Predictions of a model fitted to DFT for known or invented materials:

Calculations on amorphous Nb0.6La0.4O2.1 on 4H-SiC with ML-r2SCAN with hybrid band edges (remark: a learned potential made the glass; this method failed a lab check) yield a conduction band offset (Nb0.6La0.4O2.1 relative to 4H-SiC) of -0.11 eV.